1. lanthanum zinc aluminum germanide (LaZn2AlGe) in #129: ML-r2SCAN visible light transmittance of a 10 nm film 18.0 %
2. chromium cobalt rhodium nitride (Cr14Co2RhN5) in #193: ML-r2SCAN Young's modulus 281 GPa